These calculated values have been blurred a little, so none is exact

[approximate HSE06] Hf0.5Zr0.5O2 in hafnia's polar orthorhombic form, with Hf and Zr in alternate (001) planes, C_O-F_O complex: energy gain upon C_O(+2) + F_O(+1) → C_O–F_O(+3) = 0.14 eV
[approximate r2SCAN] NiSi (Pnma), Ru hopping via vacancies, orthorhombic, on Ni's site, paired with a vacancy of Ni: long-range migration barrier (along [1 0 0]) = 3.2 eV
[approximate HSE06] hafnon, HfSiO4, La_Hf substitution paired with Ti in place of one Hf atom: thermodynamic charge transition level (+2/+1) from the valence band = 0.47 eV
[approximate HSE06] β-Si3N4 (P63/m), C substituting for Si as a nearest neighbour of one P atom in place of a host Si atom: transition level above valence band (0/-1) = 3.99 eV
[approximate HSE06] beta-Ga2O3, Al_Ga-C_O pair: E(-1/-2) − E_VBM = 3.66 eV
[approximate HSE06] rutile SnO2, N on the O sublattice directly beside one Zn atom in place of a host Sn atom (remark: N_O–Zn_Sn(+5) may not be converged): energy of the +5/+3 transition below the conduction band bottom = 2.61 eV
[approximate HSE06] MgO (Fm-3m), Na-on-Mg substitution immediately neighbouring Na at a site normally held by Mg: neutral binding energy = 0.92 eV
[approximate HSE06] α-Al2O3 (R-3c), complex of gallium substituting for aluminum and an oxygen vacancy: Fermi-level-dependent binding energy at mid-gap = 1.66 eV